Approximate values from a learned model for known or invented materials (not calculations):

With ML-DFT-r2SCAN, we obtain for AlGaAs2 (110) covered by Ru2Si a specific interfacial energy of 0.96 J/m2.
With ML-DFT-HSE06, we obtain for Ca3Ge2La2O14Sb in P3m1, no. 156 a predicted band gap of 0.44 eV.
Calculations on Bi2CrMnSr in I-4m2, no. 119 with ML-DFT-r2SCAN yield a formation energy from the elements of -0.39 eV atom⁻¹.
Calculations on gallium phosphide (110) with an arsenic (0001) overlayer with ML-r2SCAN+rVV10 with HSE06 band edges (remark: this method failed a lab check) yield a Schottky barrier to the conduction band of 1.14 eV.
Calculations on H2Ta3Ti3 in Pmm2, no. 25 with ML-DFT-r2SCAN yield a plasma frequency ωp of 3.77 eV.
With ML-DFT-r2SCAN, we obtain for Bi4O12Ti3 in I-43d, no. 220 a formation energy from the elements of -2.26 eV atom⁻¹.
Calculations on Ga4InPd (110) in I4/mcm, no. 140 with ML-DFT-r2SCAN yield a γ_surf of 0.69 J/m2.
Calculations on Cs2Se3 in Cmc21 with ML-r2SCAN+rVV10 yield an electron effective mass m* of 0.54 m0.